compound & space group & theory & result \\
\hline
La$_{2}$BeO$_{4}$ & P2$_{1}$/c & ML-r²SCAN & high-frequency dielectric constant ε$_{∞}$ 4.26 \\
VCr$_{2}$HgN$_{4}$O$_{16}$F$_{4}$ & P$\bar{1}$ & ML-r2SCAN+U and HSE06 & high-frequency dielectric constant ε$_{∞}$ 3.14 \\
Ca4MgSe5 & Immm & ML-HSE06 & high-frequency dielectric constant ε$_{∞}$ 5.18 \\
Al$_{4}$GeTe$_{4}$ & I$\bar{4}$ & ML-HSE06 & high-frequency dielectric constant ε$_{∞}$ 8.1 \\
CsLiF$_{2}$ & C2/c & ML-HSE06 & high-frequency dielectric constant ε$_{∞}$ 2.13 \\
Sr$_{2}$Nb$_{2}$O$_{7}$ & P2$_{1}$ & ML-r²SCAN & high-frequency dielectric constant ε$_{∞}$ 4.38 \\
AcBr$_{3}$ & P6$_{3}$/m & ML-r2SCAN and r2SCAN+rVV10 & high-frequency dielectric constant ε$_{∞}$ 3.77 \\
Cd2Zn3I8 & P21/m & ML-r²SCAN & r2SCAN-calculated ε$_{inf}$ 4.47 \\
BaCoTeO$_{6}$ & C2 & ML-HSE06 & high-frequency dielectric constant ε$_{∞}$ 4.05 \\
HfMo$_{2}$O$_{8}$ & R$\bar{3}$ & ML-HSE06 & high-frequency dielectric constant ε$_{∞}$ 3.45 \\
Cs$_{2}$NiCl$_{5}$ & P4/mmm & ML-HSE06 & high-frequency dielectric constant ε$_{∞}$ 3.41 \\
C$_{12}$H$_{10}$F$_{2}$HgN$_{2}$O$_{4}$ & P$\bar{1}$ & ML-r2SCAN and r2SCAN+rVV10 & high-frequency dielectric constant ε$_{∞}$ 2.92 \\
Ag3Nb7O19 & P63/m & ML-HSE06 & high-frequency dielectric constant ε$_{∞}$ 5.68 \\
Ca7Sr3O10 & Pmmn & ML-r²SCAN & r2SCAN-calculated ε$_{inf}$ 3.50 \\
ScCrS$_{3}$ & P$\bar{3}$ & ML-r2SCAN and HSE06 & high-frequency dielectric constant ε$_{∞}$ 8.2 \\
Cd$_{2}$Sn$_{2}$Te$_{3}$Se & P$\bar{3}$1m & ML-r²SCAN & r2SCAN-calculated ε$_{inf}$ 18.2 \\
NbS$_{2}$I & Pnma & ML-r²SCAN & r2SCAN-calculated ε$_{inf}$ 8.3 \\
ZrGeTeS$_{3}$ & Cmc2$_{1}$ & ML-r2SCAN and r2SCAN+rVV10 & high-frequency dielectric constant ε$_{∞}$ 8.9 \\
Ag4(SeO4)U & P213 & ML-r²SCAN & r2SCAN-calculated ε$_{inf}$ 7.34 \\
GePt$_{2}$O$_{6}$ & P4$_{3}$2$_{1}$2 & ML-r²SCAN & high-frequency dielectric constant ε$_{∞}$ 6.85 \\
Ca$_{3}$In$_{2}$Te$_{4}$ & P$\bar{3}$m1 & ML-HSE06 & high-frequency dielectric constant ε$_{∞}$ 8.6 \\
Sn$_{3}$TeSe$_{8}$ & R$\bar{3}$m & ML-HSE06 & high-frequency dielectric constant ε$_{∞}$ 10.5 \\
Ge$_{2}$As$_{2}$Se$_{5}$ & P$\bar{3}$m1 & ML-r²SCAN & r2SCAN-calculated ε$_{inf}$ 29.8 \\
KLiSiAgO$_{4}$ & P$\bar{1}$ & ML-r²SCAN & high-frequency dielectric constant ε$_{∞}$ 3.90 \\
CuMgCoO3 & P21/m & ML-HSE06 & high-frequency dielectric constant ε$_{∞}$ 4.98 \\
K$_{4}$MnMo$_{4}$O$_{15}$ & P$\bar{3}$ & ML-HSE06 & high-frequency dielectric constant ε$_{∞}$ 2.97 \\
Y2MoO6 & C2/c & ML-HSE06 & high-frequency dielectric constant ε$_{∞}$ 4.17 \\
Sr$_{5}$Bi$_{2}$OS & P4/mmm & ML-r²SCAN & r2SCAN-calculated ε$_{inf}$ 7.26 \\
SrHgO$_{2}$ & R$\bar{3}$m & ML-HSE06 & high-frequency dielectric constant ε$_{∞}$ 3.30 \\
CsNaC$_{2}$O$_{4}$ & Cm & ML-r²SCAN & r2SCAN-calculated ε$_{inf}$ 2.31 \\
Pb2CeSbO6 & C2/m & ML-HSE06 & high-frequency dielectric constant ε$_{∞}$ 4.87 \\
Sr$_{23}$HgSi$_{8}$O$_{40}$ & Pmm2 & ML-HSE06 & high-frequency dielectric constant ε$_{∞}$ 3.06 \\